Estimates for ideal, clean interfaces

Pnma Ca3SiO(110)/P212121 BaSiO3(001) junction / estimated r2SCAN+rVV10 / work per unit area to separate the interface into two free surfaces 0.71 J/m^2
calcium hexaboride-type YB6(111) with a TiN(001) overlayer / estimated r2SCAN+rVV10 (remark: this method has passed no lab check, and failed one on pairs that react) / reversible work per unit area to separate the interface into two free surfaces 1.28 J/m^2
Pm-3m YB6(111)/P42/mnm TaO2(100) junction / estimated r2SCAN+rVV10 / work per unit area to separate the interface into two free surfaces 1.91 J/m^2
Pm-3m Cu3Au(110)/P63/mmc Co(10-10) junction / estimated r2SCAN+rVV10 / work per unit area to separate the interface into two free surfaces 3 J/m^2
Im-3m Nb(110)/Pm-3m NbO(100) junction / estimated r2SCAN+rVV10 / work per unit area to separate the interface into two free surfaces 4.01 J/m^2
Fm-3m NdSb(100)/P-6m2 WN(0001) junction / estimated r2SCAN+rVV10 / work per unit area to separate the interface into two free surfaces 2.98 J/m^2
Pm-3n Nb3Au(100) on Pnma GdAlO3(001) / estimated r2SCAN+rVV10 (remark: this method failed a lab check: work of separation) / work per unit area to separate the interface into two free surfaces 1.89 J/m^2
P6/mmm AlB2(0001)/Pm-3m AuZn(111) junction / estimated r2SCAN+rVV10 / work per unit area to separate the interface into two free surfaces 2.3 J/m^2
C2/m TiO(20-1)/Pm-3m MgPd(100) junction / estimated r2SCAN+rVV10 / work per unit area to separate the interface into two free surfaces 2.68 J/m^2
Fd-3m LiZn(110)/I4/mcm Mo5Si3(101) junction / estimated r2SCAN+rVV10 / work per unit area to separate the interface into two free surfaces 2.73 J/m^2
Pnnm PtGe2(110)/Ama2 Sr2SnS4(100) junction / estimated r2SCAN+rVV10 (remark: this method failed a lab check: work of separation) / work per unit area to separate the interface into two free surfaces 0.56 J/m^2
P21212 Pd7Se4(110) on P63/mmc Nb2AlC(0001) / estimated r2SCAN+rVV10 / work per unit area to separate the interface into two free surfaces 4.22 J/m^2